Properties predicted by machine learning for materials that may not exist (not first-principles results):

crystal & symmetry & method & ionic permittivity \\
\hline
InGeNbO6 & P42nm & ML-r²SCAN+U and HSE06 & 18.8 \\
AgMg2InSe4 & I-42m, No. 121 & ML-r²SCAN+rVV10 and HSE06 & 2.44 \\
RaSn6Mo5O28 & P21/c & ML-DFT (r2SCAN) & 7.8 \\
CoSiSbP2 & I41/amd & ML-r²SCAN and r²SCAN+rVV10 & 5.9 \\
GeP2Se6 & R3, No. 146 & ML-r²SCAN and r²SCAN+rVV10 & 4.33 \\
Ga(SeO4)F & C2/c, No. 15 & ML-DFT (r2SCAN) & 4.31 \\
CdCr2SiSe6 & Cmmm, No. 65 & ML-r²SCAN+U and HSE06 & 3.97 \\
samarium ferrite (SmFeO3) & Imma, No. 74 & ML-DFT (r2SCAN) & 25.5 \\